Neural-network predictions.

When NpCl<sub>3</sub> (neptunium(III) chloride) (space group No. 63) is calculated with ML-r2SCAN+rVV10, the highest zone-center longitudinal optical phonon frequency is 266 cm-1.
When Cs6Ba4V6Co11H6O38 (space group C2/m) is calculated with ML-r2SCAN+U, the highest zone-center longitudinal optical phonon frequency is 3080 cm-1.
We ran ML-r2SCAN+U on Ba<sub>3</sub>Co<sub>3</sub>(AuO<sub>6</sub>)(PO<sub>4</sub>)<sub>2</sub> (space group No. 150) and found that its highest zone-center longitudinal optical phonon frequency is 1120 cm-1.
When Ga5Sb3S3 (space group Pmm2) is calculated with ML-r2SCAN meta-GGA, the highest zone-center longitudinal optical phonon frequency is 371 cm-1.
We ran ML-r2SCAN meta-GGA on MgIn2SiN4 (space group I-42m) and found that its highest zone-center longitudinal optical phonon frequency is 859 cm-1.
When NaCdP (sodium cadmium phosphide) (space group No. 129) is calculated with ML-r2SCAN meta-GGA, the highest zone-center longitudinal optical phonon frequency is 288 cm-1.
We ran ML-r2SCAN+U on Mg<sub>2</sub>Rh<sub>3</sub>O<sub>8</sub> (magnesium rhodium oxide) (space group No. 2) and found that its highest zone-center longitudinal optical phonon frequency is 696 cm-1.
When CaZnSn<sub>6</sub>P<sub>2</sub>F<sub>28</sub> (space group No. 51) is calculated with ML-r2SCAN meta-GGA, the highest zone-center longitudinal optical phonon frequency is 878 cm-1.